Estimated by a model fitted to DFT

## Fd-3m LaPt2(110) on top of R-3c LaCuO3(10-14)
ML-estimated r²SCAN+rVV10 results
work of separation: 3.94 J/m²

## P4/mmm MnPt(001) on P42/n Zr3Ge(100)
ML-estimated r²SCAN+rVV10 results
work of separation: 3.66 J/m²

## P4/nmm ZrS(001) on top of R-3m Ti5Al2C3(0001)
ML-estimated r²SCAN+rVV10 results
work of separation: 3.01 J/m²

## R-3m NaLuS2(10-14) on top of Pbam Bi2Al4O9(010)
ML-estimated r²SCAN+rVV10 results
work of separation: 0.47 J/m²

## I41/amd Sn(110) on top of P63/mmc Ti3Al(10-10)
ML-estimated r²SCAN+rVV10 results
work of separation: 2.92 J/m²

## R-3m Bi(0001) on top of R-3 In6WO12(0001)
ML-estimated r²SCAN+rVV10 results
remark: this method failed a lab check: work of separation
work of separation: 0.47 J/m²

## P63mc InN(10-10) on Pnnm RuP2(010)
ML-estimated r²SCAN+rVV10 results
work of separation: 2.04 J/m²

## R-3m AgScO2(01-12) on top of P63/mmc MnTe(10-10)
ML-estimated r²SCAN+rVV10 results
work of separation: 0.7 J/m²

## Fm-3m KCl(100) on I4/mcm KN3(001)
ML-estimated r²SCAN+rVV10 results
work of separation: 0.26 J/m²

## Ia-3 Ho2O3(110) on top of P21/m HfSe3(001)
ML-estimated r²SCAN+rVV10 results
work of separation: 0.47 J/m²

## P63/mmc Ti2InN(0001) on top of Pm-3m YbPd(111)
ML-estimated r²SCAN+rVV10 results
work of separation: 3.51 J/m²

## Cmcm ScGe2(010) on Fd-3m Ti2C(100)
ML-estimated r²SCAN+rVV10 results
work of separation: 2.83 J/m²

## P-6m2 ZrTe(10-10) on top of P-6m2 NbN(10-11)
ML-estimated r²SCAN+rVV10 results
work of separation: 1.92 J/m²

## Cmcm FeAl6(001) on top of Pmn21 Cu2CdSiS4(010)
ML-estimated r²SCAN+rVV10 results
remark: this method failed a lab check: work of separation
work of separation: 1.26 J/m²

## Ni(111)/Sc2Si2O7(110) stack
ML-estimated r²SCAN+rVV10 results
remark: this method failed a lab check: a work of adhesion's change between two substrates
work of separation: 1.06 J/m²

## P63/mmc Sm(0001) on top of P21/m Pt6Si5(001)
ML-estimated r²SCAN+rVV10 results
work of separation: 3.81 J/m²

## P63/mmc Re(0001) on Fddd TiGe2(111)
ML-estimated r²SCAN+rVV10 results
work of separation: 3.68 J/m²

## P4/mbm Nb3Si2(110) on I41/amd Sn(101)
ML-estimated r²SCAN+rVV10 results
work of separation: 2.81 J/m²

## Pmmn RuB2(001) on top of Fm-3m AgCl(100)
ML-estimated r²SCAN+rVV10 results
remark: this method failed a lab check: work of separation
work of separation: 1.68 J/m²

## Fm-3m Pd(110) on R-3m RbLaS2(10-14)
ML-estimated r²SCAN+rVV10 results
remark: this method failed a lab check: work of separation
work of separation: 1.49 J/m²

## P-6m2 TaN(10-10) on top of I4/mmm La2BiO2(103)
ML-estimated r²SCAN+rVV10 results
work of separation: 1.24 J/m²

## Fm-3m YB12(110) on I4/mcm CoSn2(101)
ML-estimated r²SCAN+rVV10 results
work of separation: 2.25 J/m²

## P21/c Co2Al9(001) on top of Fm-3m NdTe(100)
ML-estimated r²SCAN+rVV10 results
work of separation: 1.68 J/m²

## Im-3m Fe(110) on top of Pbam Bi2Al4O9(100)
ML-estimated r²SCAN+rVV10 results
remark: this method failed a lab check: work of separation
work of separation: 0.45 J/m²